Compound	Symmetry	Case	Functional	Remark	Result
Rb3W2I9	P63/mmc, #194	(21-30) facet, from the bulk band edges	ML-r2SCAN+U+rVV10	-	VBM depth below vacuum 5.59 eV
Mn3Cu2Ag4Sn3Se12	I-42m, #121	-	ML-DFT (r2SCAN)	-	enthalpy of formation -0.46 eV/atom
cubic TiN(100) on rhombohedral RbYS2(0001), fit 2	-	-	ML-r2SCAN+rVV10	this method failed a lab check	work of interfacial separation 0.20 J/m²
Tb on 4H-SiC(0001)	-	-	ML-DFT (r2SCAN)	-	interfacial energy 0.70 J/m²
Ti2Ga on InAlAs2(001)	-	-	ML-r2SCAN with HSE06 band edges	this method failed a lab check	n-type barrier height 0.49 eV
Mo(110)/ML PdS2	-	-	ML-r2SCAN+rVV10 with HSE06 band edges	this method failed a lab check	n-type barrier height 1.07 eV
NiTi13Ge2O32	Immm, #71	-	ML-hybrid DFT (HSE06)	-	predicted band gap Eg 1.58 eV
Cu[B(SH)4]Cl	P4/n	-	ML-DFT (r2SCAN)	without LO-TO splitting	highest phonon wavenumber at q = 0 (without LO–TO splitting) 2762 cm-1
La3LuScTaO10	R3m	-	ML-DFT (r2SCAN)	-	bulk modulus B0 157 GPa
As0.28Ga0.27Te0.25Ge0.2 glass	-	-	ML-r2SCAN+rVV10	a learned potential made the glass	elastic modulus (E) 45.9 GPa
MnGa(PO4)2F2	P-1	-	ML-hybrid DFT (HSE06)	-	electronic dielectric constant 3.20
Ni(111) bonded to LaOBr(001)	-	-	ML-r2SCAN+rVV10	this method failed a lab check	work of separation (WoS) 0.53 J/m²
ZrMo2 on H-terminated diamond(110)	-	-	ML-DFT (r2SCAN)	-	interfacial energy 1.60 J/m²
Cs2Ca2P6O18·2H2O	P21/c, #14	-	ML-DFT (r2SCAN)	-	bulk modulus B0 32.8 GPa
β-Ga2O3(001)–Ir2Si interface	-	-	ML-r2SCAN with HSE06 band edges	this method failed a lab check	n-type barrier height 0.51 eV
Zr3Nb2Fe3Ru2Sb5	Imm2	(001) surface	ML-DFT-PBEsol	-	specific surface energy 1.84 J/m²